Estimates only: a machine-learned model predicted what each named method would give, and no value below is a calculation or measurement. Some random noise has been added.

Based on ML-estimated DFT-r2SCAN, the segregation energy (best interface site versus semiconductor bulk, negative values favour pile-up) for the In_Si substitutional defect at the interface between PtGe and Si(111) (remark: an idealized interface) is estimated at about -1.3 eV.
This section concerns molybdenum disilicide-structured MoSi2(101) coated with Tl(0001), with O at 0.56 monolayer coverage at the boundary (remark: this method has passed no lab check, and failed one on pairs that react), whose relaxed separation work (lower of the values for leaving the impurity on the film or on the substrate) in ML-estimated r2SCAN+rVV10 is about 1.4 J/m^2.
As for the zirconium-scandium pair (Zr(Si)–Sc(i)) in Si, the Eb (energy released on pairing) for neutral defects with ML-estimated DFT-HSE06 comes out at 1.4 eV.
With exchange and correlation described by ML-estimated DFT-r2SCAN, the relaxed film-substrate work of separation for Al(111) deposited over 12.4 B atoms per square nanometre on molybdenum disilicide-structured MoSi2(101) (remark: not checked against measurements) is 1.75 J/m^2.
With ML-estimated DFT-HSE06, the binding energy (positive if they attract) (between neutral defects) for Ag on Ce's site next to F on O's site in fluorite CeO2 is 3.0 eV.
For V_Al-P_O in alpha-Al₂O₃ (R-3c), the binding energy (positive if they attract) (between neutral defects) expected from ML-estimated DFT-HSE06 is about 6.42 eV.
The relaxed work of adhesion that ML-estimated DFT-r2SCAN assigns to rutile-structured IrO2(100) covered first with F at 11.8 atoms per nm² and then with Ag(001) (remark: not checked against measurements) is 1.80 J/m^2.
The short answer is that the ML-estimated DFT-HSE06 binding energy (neutral defects, > 0 is attractive) for the platinum–ruthenium complex ($\mathrm{Pt_{Si}}$–$\mathrm{Ru_{i}}$) in zinc blende SiGe (chemically ordered alloy) is 1.5 eV.
Going by ML-estimated DFT-HSE06, the pair binding energy for neutral defects (positive = bound) for the Mn_i-Te_O complex in θ-alumina should be 0.42 eV.
